Neural-network predictions for materials that may not exist (not calculations)

Formula & Symmetry & System & Theory & Result \\
\hline
Ag$_{3}$HfRb$_{9}$F$_{16}$ & P1, no. 1 & at 300 K & ML-DFT (r2SCAN) & isotopically pure lattice thermal conductivity 0.5 W/(m K) \\
Cs$_{2}$PtC$_{2}$H$_{2}$ & Pmmm, no. 47 & at 300 K & ML-DFT (r2SCAN) & isotopically pure lattice thermal conductivity 2.4 W/(m K) \\
Al$_{3}$InAg$_{4}$K$_{8}$Sb$_{8}$ & P222, no. 16 & temperature: 300 & ML-r2SCAN+rVV10 & mean lattice thermal conductivity with one isotope of each element at 300 K by the Boltzmann equation in r2SCAN 0.6 W/(m K) \\
LiB$_{4}$ & Pnma, no. 62 & - & ML-DFT (r2SCAN) & mean lattice thermal conductivity with one isotope of each element at 300 K by the Boltzmann equation in r2SCAN 13 W/(m K) \\
Zn3(AsO4)2 & R3 & temperature: 300 & ML-r2SCAN+D4 & mean lattice thermal conductivity with one isotope of each element at 300 K by the Boltzmann equation in r2SCAN 1.8 W/(m K) \\
TiCu$_{2}$S$_{3}$ & C2/m, no. 12 & - & ML-r2SCAN+rVV10 & mean lattice thermal conductivity with one isotope of each element at 300 K by the Boltzmann equation in r2SCAN 2.7 W/(m K) \\
As$_{2}$O$_{5}$ & Pmmn, no. 59 & - & ML-r2SCAN+rVV10 & mean lattice thermal conductivity with one isotope of each element at 300 K by the Boltzmann equation in r2SCAN 10 W/(m K) \\
AuSrBaN & R3m, no. 160 & at 300 K & ML-DFT (r2SCAN) & isotopically pure lattice thermal conductivity 1.3 W/(m K) \\